| compound | symmetry | case | theory | remark | result |
|---|---|---|---|---|---|
| stack with a mixed oxide of tin (75%) and boron (25%) between amorphous SiO2 and amorphous HfO2 | - | - | ML-r²SCAN | a learned potential made the glass; this method failed a lab check; the HfO2 is largely crystalline | threshold shift -0.041 V |
| GaSI | Pnnm, no. 58 | (010) surface plane | ML-r2SCAN+D4 | - | ionization potential 6.49 eV |